HfO2–crystalline NiW interface, with 7 O/nm² at the interface | ML-r²SCAN (remark: a learned potential made the glass) | ideal work of separation with unrelaxed surfaces: 2.53 J m-2
HfO2–crystalline Mo3Be interface | ML-r²SCAN (remark: a learned potential made the glass) | ideal work of separation with unrelaxed surfaces: 2.54 J m-2
HfO2–crystalline Hf3MoC4 interface, with 7 O/nm² at the interface | ML-r²SCAN (remark: a learned potential made the glass) | ideal work of separation with unrelaxed surfaces: 3.03 J m-2
crystalline TaW on amorphous Al2O3 | ML-r²SCAN (remark: a learned potential made the glass) | ideal work of separation with unrelaxed surfaces: 3.03 J m-2
Ga3Al on amorphous ZrO2 with 4.5 O/nm² between them | ML-r²SCAN (remark: a learned potential made the glass) | ideal work of separation with unrelaxed surfaces: 3.18 J m-2
ZrO2–Ir3Ru interface, with 4.5 O/nm² at the interface | ML-r²SCAN (remark: a learned potential made the glass) | ideal work of separation with unrelaxed surfaces: 2.21 J m-2
ZrO2–Sc3Mo interface, with 2 O/nm² at the interface | ML-r²SCAN (remark: a learned potential made the glass) | ideal work of separation with unrelaxed surfaces: 4.67 J m-2
Al2O3–Zn interface | ML-r²SCAN (remark: a learned potential made the glass) | ideal work of separation with unrelaxed surfaces: 0.72 J m-2
crystalline Nb3AlN4 on amorphous HfO2 | ML-r²SCAN (remark: a learned potential made the glass) | ideal work of separation with unrelaxed surfaces: 2.37 J m-2
SiO2–largely disordered Sr interface | ML-r²SCAN (remark: a learned potential made the glass) | ideal work of separation with unrelaxed surfaces: 3.39 J m-2
HfO2–ScSi interface, with 2 O/nm² at the interface | ML-r²SCAN (remark: a learned potential made the glass) | ideal work of separation with unrelaxed surfaces: 3.34 J m-2
CoPd on amorphous HfO2 with 2 O/nm² between them | ML-r²SCAN (remark: a learned potential made the glass) | ideal work of separation with unrelaxed surfaces: 2.04 J m-2
HfO2–crystalline Mo3TaC4 interface, with 7 O/nm² at the interface | ML-r²SCAN (remark: a learned potential made the glass) | ideal work of separation with unrelaxed surfaces: 2.65 J m-2
ZrO2–Mo3Hf interface, with 4.5 O/nm² at the interface | ML-r²SCAN (remark: a learned potential made the glass) | ideal work of separation with unrelaxed surfaces: 3.62 J m-2
ZrO2–W3V interface, with 4.5 O/nm² at the interface | ML-r²SCAN (remark: a learned potential made the glass) | ideal work of separation with unrelaxed surfaces: 3.44 J m-2
HfO2–CdRe interface | ML-r²SCAN (remark: a learned potential made the glass) | ideal work of separation with unrelaxed surfaces: 0.70 J m-2